Approximate values from a learned model for known or invented materials.

non-crystalline SiO2–HfO2–Ta2O5 (73.6 mol% SiO2, 22.8 mol% HfO2, 3.6 mol% Ta2O5) by ML-r2SCAN+rVV10 (remark: a learned potential made the glass) -> formation energy -3.10 eV/atom
amorphous Pd50In40Sn10 oxide by ML-r2SCAN+rVV10 (remark: a learned potential made the glass) -> formation energy -1.43 eV/atom
non-crystalline In48Ga13Sb8S31 (at.%) by ML-r2SCAN+rVV10 (remark: a learned potential made the glass) -> formation energy -0.35 eV/atom
non-crystalline Ge5Si37Te20Se38 (at.%) by ML-r2SCAN+rVV10 (remark: a learned potential made the glass) -> formation energy -0.19 eV/atom
non-crystalline Si57P35O8 (at.%, ρ = 2.331 g/cm³) by ML-r2SCAN+rVV10 (remark: a learned potential made the glass) -> formation energy -0.18 eV/atom
non-crystalline MgO–Ta2O5 (71 mol% MgO, 29 mol% Ta2O5) by ML-r2SCAN+rVV10 (remark: a learned potential made the glass) -> formation energy -3.03 eV/atom
non-crystalline Sc2O3–HfO2–La2O3 (32.6 mol% Sc2O3, 51.9 mol% HfO2, 15.6 mol% La2O3) by ML-r2SCAN+rVV10 (remark: a learned potential made the glass) -> formation energy -3.77 eV/atom
amorphous Ta47As39Hf14 oxide by ML-r2SCAN+rVV10 (remark: a learned potential made the glass) -> formation energy -2.58 eV/atom